These calculated values have been blurred a little, so none is exact

alpha-Al2O3, C on Al's site next to F on O's site; approximate HSE06 (remark: C_Al–F_O can rearrange into a lower defect); +1/0 thermodynamic level (from VBM) 4.47 eV
monoclinic HfO2, V_Hf vacancy next to an O vacancy; approximate HSE06 (remark: the host may rearrange around v_Hf–v_O(+1); the host may rearrange around v_Hf–v_O(0)); energy of the +1/0 transition above the valence band top 1.93 eV